Estimated by a model fitted to DFT

ML-estimated r²SCAN predicts that V_{Al}-mediated W_{Al} diffusion in corundum aluminium oxide (q=-3) has a migration barrier of 2.9 eV. ML-predicted HSE06 gives the complex formed by a tantalum substitutional on hafnium and a titanium substitutional on hafnium (TaHf–TiHf) in monoclinic hafnium dioxide (remark: shallow levels aren't counted) a (+1/+2) charge transition level above the VBM of 0.11 eV. ML-predicted HSE06 predicts that Pd_{i} diffusion in rutile germanium oxide (q=+2) has a migration barrier of 0.99 eV. ML-predicted HSE06 predicts that the complex formed by an yttrium substitutional and a zinc substitutional (YSi–ZnSi) in elemental silicon has an E_bind (Y_{Si}[0] + Zn_{Si}[-1] ⇌ (Y_{Si}-Zn_{Si})[-1], energy released on pairing) of 1.65 eV. ML-predicted HSE06 predicts that Ga on Hf's site next to interstitial Na in HfZrO4 (space group Pc) (an ordered alloy) has an E_bind (Ga_{Hf}[-3] + Na_{i}[+1] ⇌ (Ga_{Hf}-Na_{i})[-2], energy released on pairing) of 1.22 eV. ML-predicted r²SCAN gives Mn migration by the interstitial mechanism in GaN (space group P63mc) (wurtzite, charge +1) a migration barrier of 1.23 eV. estimated HSE06 predicts that the complex formed by a carbon substitutional on nitrogen and a strontium substitutional on aluminum (CN–SrAl) in aluminium nitride has an E_bind (n-type limit, E_F = E_c, energy released on pairing) of -0.88 eV. estimated HSE06 predicts that the complex formed by a bromine substitutional on oxygen and an oxygen interstitial (Br_{O}–O_{i}) in alpha-quartz silicon dioxide (space group P3_221, no. 154) has an E_bind (Br_{O}[+1] + O_{i}[-1] ⇌ (Br_{O}-O_{i})[0], energy released on pairing) of 2.52 eV.